Estimated by a model fitted to DFT

Formula, System, Functional, Remark, (0/+) charge transition level above the VBM [eV]
α-Al₂O₃, Te–F defect pair (Te_O–Fᵢ), ML-predicted HSE06 hybrid DFT, shallow levels aren't counted, 2.66